Crystal	Theory	Remark	Young's modulus (Y) [GPa]
amorphous Si57P43 at 2.424 g/cm³	ML-r2SCAN+rVV10	a learned potential made the glass	100
amorphous Y63Hf22N12Ta3 at 3.049 g/cm³	ML-r2SCAN+rVV10	a learned potential made the glass	93
amorphous Zn79Ga8In7Sn6 oxide	ML-r2SCAN+rVV10	a learned potential made the glass	97
amorphous hafnium-carbon-nitrogen (35 at.% Hf, 47 at.% C and 18 at.% N, 2.186 g/cc)	ML-r2SCAN+rVV10	a learned potential made the glass	183
amorphous Ti$_{16.4}$Al$_{16}$Si$_{6.6}$O$_{42.7}$N$_{18.3}$	ML-r2SCAN+rVV10	a learned potential made the glass	155
amorphous Ga$_{15.8}$Sn$_{15}$Zn$_{7.7}$O$_{61.5}$	ML-r2SCAN+rVV10	a learned potential made the glass	121
amorphous Ta$_{22}$Ti$_{7.7}$O$_{70.3}$	ML-r2SCAN+rVV10	a learned potential made the glass	96
amorphous Zn$_{18.1}$In$_{16}$Si$_8$O$_{58}$	ML-r2SCAN+rVV10	a learned potential made the glass	94
amorphous Zn$_{25.4}$Sn$_{13.6}$Ga$_{3.4}$O$_{57.6}$	ML-r2SCAN+rVV10	a learned potential made the glass	110
amorphous silicon-boron-sulfur-hydrogen (5 at.% Si, 13 at.% B, 65 at.% S and 17 at.% H, 2.428 g/cc)	ML-r2SCAN+rVV10	a learned potential made the glass	37.3
amorphous arsenic-antimony-sulfur (7 at.% As, 69 at.% Sb and 24 at.% S)	ML-r2SCAN+rVV10	a learned potential made the glass	28.3
amorphous Ga18As9Se73	ML-r2SCAN+rVV10	a learned potential made the glass	19.1
amorphous Zr$_{20.8}$Si$_{13.9}$O$_{56.8}$N$_{8.5}$	ML-r2SCAN+rVV10	a learned potential made the glass	115
amorphous O64Ta24H10N2 at 1.810 g/cm³	ML-r2SCAN+rVV10	a learned potential made the glass	82
amorphous Si36In36Zr14Ti14 oxide	ML-r2SCAN+rVV10	a learned potential made the glass	94
amorphous Zn40Ge30W22Ga8 oxide	ML-r2SCAN+rVV10	a learned potential made the glass	61
amorphous cobalt-boron-phosphorus (74 at.% Co, 12 at.% B and 14 at.% P)	ML-DFT-r2SCAN	a learned potential made the glass; the modulus is about 15% above a fully relaxed glass's	171
amorphous germanium-arsenic-antimony-tellurium (17 at.% Ge, 35 at.% As, 16 at.% Sb and 32 at.% Te)	ML-r2SCAN+rVV10	a learned potential made the glass	26.7
amorphous Hf$_{12.7}$Zr$_{10.1}$La$_{9.8}$Mg$_{3.6}$O$_{63.8}$	ML-r2SCAN+rVV10	a learned potential made the glass	118
amorphous Fe45Ta23Ti19P13	ML-DFT-r2SCAN	a learned potential made the glass; the modulus is about 15% above a fully relaxed glass's	144
amorphous cobalt-scandium (91 at.% Co and 9 at.% Sc)	ML-DFT-r2SCAN	a learned potential made the glass; the modulus is about 15% above a fully relaxed glass's	142
amorphous B$_{18.2}$Si$_{13.1}$Hf$_{5.1}$O$_{63.6}$	ML-r2SCAN+rVV10	a learned potential made the glass	47.7
amorphous lanthanum-silicon-antimony (45 at.% La, 32 at.% Si and 23 at.% Sb)	ML-r2SCAN+rVV10	a learned potential made the glass	54
amorphous La$_{25.7}$Hf$_{16.4}$O$_{31.3}$N$_{26.7}$	ML-r2SCAN+rVV10	a learned potential made the glass	91